Learned estimates of DFT results for known or invented materials (not first-principles results).

formula	space group	functional	electron band mass [m_e]
ZnMnIn2O6	R3	ML-r²SCAN+U	1.6
Cs2CaF3Br	P212121	ML-r²SCAN+rVV10	0.4